Estimates, from a fitted model

For each compound: ML-estimated polycrystalline Young's modulus [GPa]; ML-estimated thermal conductivity κ [W/(m K)]; ML-estimated shear modulus [GPa]; ML-estimated Debye temperature [K]
Ca0.1Tb0.9 = 44.7 5.1 18.3 155
LaFe2 = 67 8.1 25.3 223
W3Ni2O = 324 11.5 124 371
Re0.7Ru0.3 = 478 47.3 188 440
Ca8In4Cu3N5 = 99 14.6 39.8 334
Zr2Pb0.05Tl0.95C = 189 30.8 78 363
ScBi13 = 35.4 6.3 12.5 115
TmMn = 85 10.4 34.1 233